trigonal VCaSrAsO7 in #164 was studied in ML-r2SCAN + SOC, where its r2SCAN+SOC band gap equals 1.99 eV.
Within ML-r2SCAN + SOC, monoclinic AcO2H2Br in #11 is found to have a r2SCAN+SOC band gap of 4.89 eV.
Within ML-r2SCAN + SOC, triclinic N18H10I6 in #2 is found to have a r2SCAN+SOC band gap of 1.29 eV.
Within ML-r2SCAN + SOC, orthorhombic CaSrO2 in #62 is found to have a r2SCAN+SOC band gap of 3.75 eV.
monoclinic C12F9ClN2O4Zn in #9 was studied in ML-r2SCAN + SOC, where its r2SCAN+SOC band gap equals 2.62 eV.
monoclinic NiGeSe3 in #12 was studied in ML-r2SCAN + SOC, where its r2SCAN+SOC band gap equals 0.77 eV.
monoclinic Ac4SrBaTe4Se4 in #10 was studied in ML-r2SCAN + SOC, where its r2SCAN+SOC band gap equals 1.59 eV.
Within ML-r2SCAN + SOC, C5H5AuCuN3O2 in P21/c is found to have a r2SCAN+SOC band gap of 1.12 eV.
Within ML-r2SCAN + SOC, monoclinic BiICl2 in #8 is found to have a r2SCAN+SOC band gap of 1.78 eV.
cubic TeN2 in #225 was studied in ML-r2SCAN + SOC, where its r2SCAN+SOC band gap equals 0.86 eV.
tetragonal NbTaCoO6 in #102 was studied in ML-r2SCAN + SOC, where its r2SCAN+SOC band gap equals 1.81 eV.
Within ML-r2SCAN + SOC, orthorhombic VLi3Se4 in #31 is found to have a r2SCAN+SOC band gap of 1.50 eV.
Within ML-r2SCAN + SOC, monoclinic TiPb2TeO6 in #12 is found to have a r2SCAN+SOC band gap of 2.33 eV.
monoclinic Lu2Pb4O7 in #4 was studied in ML-r2SCAN + SOC, where its r2SCAN+SOC band gap equals 2.35 eV.
Sr2Hf3Nb5P9O43 in P3m1 was studied in ML-r2SCAN + SOC, where its r2SCAN+SOC band gap equals 3.30 eV.
Within ML-r2SCAN + SOC, orthorhombic Mo7SrO22 in #46 is found to have a r2SCAN+SOC band gap of 1.97 eV.
Ge12H10Zn2S4O10 in P21/m was studied in ML-r2SCAN + SOC, where its r2SCAN+SOC band gap equals 2.59 eV.
Within ML-r2SCAN + SOC, monoclinic C13H10NO2P in #5 is found to have a r2SCAN+SOC band gap of 3.72 eV.
Within ML-r2SCAN + SOC, monoclinic Tl2Sr2Ge3O9 in #14 is found to have a r2SCAN+SOC band gap of 3.31 eV.
orthorhombic Sn2Tl2S3 in #25 was studied in ML-r2SCAN + SOC, where its r2SCAN+SOC band gap equals 0.47 eV.
Within ML-r2SCAN + SOC, orthorhombic Na2HF3 in #71 is found to have a r2SCAN+SOC band gap of 7.68 eV.
Mn3In2Cl8 in P4/mbm was studied in ML-r2SCAN + SOC, where its r2SCAN+SOC band gap equals 2.99 eV.
cubic Na2MoO6Se in #198 was studied in ML-r2SCAN + SOC, where its r2SCAN+SOC band gap equals 3.95 eV.
monoclinic InBa6Rb3P21Cl9 in #14 was studied in ML-r2SCAN + SOC, where its r2SCAN+SOC band gap equals 1.97 eV.